# Approximate values from a learned model for possibly hypothetical materials (not first-principles results)

[ML-r2SCAN] amorphous Si75Y25 oxide (remark: a learned potential made the glass): estimated gap with tail states = 4.8 eV
[ML-r2SCAN] TiSiYON glass (17.5 at.% Ti, 10.7 at.% Si, 7.5 at.% Y, 57.9 at.% O and 6.4 at.% N) (remark: a learned potential made the glass): estimated gap with tail states = 2.6 eV
[ML-HSE06] amorphous Si92Mg4Ti4 oxide (remark: a learned potential made the glass): estimated gap with tail states = 5.1 eV
[ML-r2SCAN] SiSrTaON glass (21.8 at.% Si, 18.4 at.% Sr, 1.7 at.% Ta, 41.8 at.% O and 16.3 at.% N) (remark: a learned potential made the glass): estimated gap with tail states = 3.2 eV